Learned estimates of DFT results for known or invented materials

| Compound | Space group | Functional | Result |
|---|---|---|---|
| Au6CuPt | P4/mmm, No. 123 | ML-r2SCAN | stiffness coefficient c33 186 GPa |
| CuPd2Sc2 | C2/m, No. 12 | ML-r2SCAN | ρλ product along the least favorable axis 21.7 ×10⁻¹⁶ Ω m² |